Surrogate-model predictions

manganese phosphorus trisulfide (001) on lead selenide (100) was studied in ML-r2SCAN+rVV10, where its work of separation (WoS) equals 0.3 J/m2.